This document contains no calculations or measurements, only machine-learned estimates of what each named method would give. Some random noise has been added.

The ML-estimated HSE06 pair binding energy (neutral charge states, negative if unbound) for the centre in cuprite Cu2O resulting from the capture of a single Ti interstitial by a single Cu vacancy is about 2.3 eV.
Using ML-estimated r2SCAN+rVV10, we find that the relaxed work of separation (cost per unit area of detaching the film, with the impurity on the more favourable face) for the Bi(0001)/Ga2O3(100) (β-gallia structure) interface with 1.3e15 atoms/cm² of Ti (remark: this method failed a lab check: a work of adhesion's change between two substrates) is about 1.1 J/m2.
For an interstitial Zn atom trapped by the vacancy-dopant cluster C3V in silicon, the trap binding energy (last interstitial only, all species neutral, positive if trapped) expected from ML-estimated HSE06 is 5.2 eV.
Our ML-estimated HSE06 estimate of the binding energy (separated minus paired, all defects neutral) for Ru occupying one Ge site with substitutional Hf as its nearest neighbour in germanium is 1.3 eV.
For a system consisting of interstitial Co sitting between the GdSi film and the SiGe(001) surface (remark: an idealized interface), the ML-estimated r2SCAN segregation energy (energy change on moving the dopant from inside the semiconductor to its most stable interface site) is -4.16 eV.
The ML-estimated HSE06 data give the pair binding energy (neutral charge states, negative if unbound) for monolayer MoTe2 with the Sb-on-Mo substitution sitting right next to substitutional Ca on the Te site as 1.8 eV.
In ML-estimated r2SCAN, the work of separation associated with the Co(0001)/Al-ended Ti2AlN(0001) (211 MAX structure) boundary decorated with Al at 0.38 monolayer coverage (remark: not checked against measurements) is 2.1 J/m2.
What does ML-estimated r2SCAN give for the segregation energy per atom (most stable interface position minus a position inside the semiconductor) of an extra Cl atom between lattice sites where Ir2Si (Co2Si type) meets Si(110) (remark: an idealized interface)? -2.3 eV.
Evaluating the binding energy (separated minus paired, all defects neutral) for substitutional P on the O site next to Te on the O sublattice in rock-salt MgO with ML-estimated HSE06 gives 0.60 eV.
Q: What is the ML-estimated HSE06 pair stabilization energy (energy saved by combining two neutral defects into a neutral complex) for a defect pair in SnO2 with the Fe-on-Sn substitution next to a vacant Sn site? A: about 1.3 eV.
Using ML-estimated r2SCAN, we find that the segregation energy (minimum dopant energy over interface sites minus its energy within the semiconductor) for interstitial Ag sitting between the Re film and the Si(001) surface (remark: an idealized interface) is -2.7 eV.
Within ML-estimated HSE06, the pairing energy (isolated neutral defects minus neutral pair, positive if bound) for interstitial Ru next to one Li atom in place of a host Si atom in SiGe comes to about 2.5 eV.
Using ML-estimated HSE06, we find that the incremental interstitial binding energy for the dopant-decorated vacancy Zn4V in germanium after capturing the Ta_i defect (remark: all defects neutral) is 2.79 eV.
According to ML-estimated HSE06, the pair dissociation energy (energy needed to split the neutral pair into isolated neutral defects) for the centre in zinc-blende GaP resulting from the capture of an extra N atom between lattice sites by a vacant Ga site equals 2.81 eV.
The short answer is that the ML-estimated HSE06 interstitial trapping energy (energy before capture minus energy after, neutral charge states throughout) for the Zn interstitial held at a vacancy with four Be on neighbouring lattice sites in silicon is 2.69 eV.
